Estimates for ideal, clean interfaces

interface between Co(0001) and SrVO3(110)
functional: surrogate r2SCAN+rVV10
remark: this method has passed no lab check, and failed one on pairs that react
interfacial cleavage energy: 1.53 J/m^2

Pnma Pd3B(001)/P6_3/mmc Re(10-11) junction
functional: surrogate r2SCAN+rVV10
work of separation (WoS): 4.6 J/m^2

R3m NiS(11-20) on I4/mmm Tb2O2Te(101)
functional: surrogate r2SCAN+rVV10
remark: this method failed a lab check: work of separation
work of separation (WoS): 1.09 J/m^2

P-3m1 Nd2O2S(0001)/P-3m1 La2O2S(0001) junction
functional: surrogate r2SCAN+rVV10
work of separation (WoS): 2.01 J/m^2

P-6m2 WN(0001)/P6/mmm YGa2(0001) junction
functional: surrogate r2SCAN+rVV10
work of separation (WoS): 5.47 J/m^2

P-3m1 Ni2In3(10-10) on P63/mmc Ru(10-11)
functional: surrogate r2SCAN+rVV10
work of separation (WoS): 3.57 J/m^2

Cmcm TlI(111)/Pm-3m CsPbF3(100) junction
functional: surrogate r2SCAN+rVV10
work of separation (WoS): 0.29 J/m^2

R-3c Al2O3(0001)/R-3m SmSI(0001) junction
functional: surrogate r2SCAN+rVV10
work of separation (WoS): 0.47 J/m^2

P6_3mc CdBr2(0001) [4H polytype]/Fm-3m Li2Te(111) junction
functional: surrogate r2SCAN+rVV10
work of separation (WoS): 0.23 J/m^2

Im-3m Mo(100)/Im-3m Ta(100) junction
functional: surrogate r2SCAN+rVV10
work of separation (WoS): 5.38 J/m^2

P6_3/mmc Co(0001)/Im-3m Ta(100) junction
functional: surrogate r2SCAN+rVV10
work of separation (WoS): 4.26 J/m^2

P6_3/mmc MnSb(10-10)/Pa-3 PdAs2(110) junction
functional: surrogate r2SCAN+rVV10
work of separation (WoS): 1.69 J/m^2

Fm-3m Ca(100)/P6/mmm VB2(10-11) junction
functional: surrogate r2SCAN+rVV10
work of separation (WoS): 2.17 J/m^2

P4/mmm MnPt(110)/Fd-3m YPt2(110) junction
functional: surrogate r2SCAN+rVV10
work of separation (WoS): 3.3 J/m^2

P6_3mc CdS(10-10)/F-43m AlAs(111)B junction
functional: surrogate r2SCAN+rVV10
work of separation (WoS): 1.44 J/m^2

Fm-3m Au(110)/R-3m PtCoO2(0001) junction
functional: surrogate r2SCAN+rVV10
work of separation (WoS): 3.7 J/m^2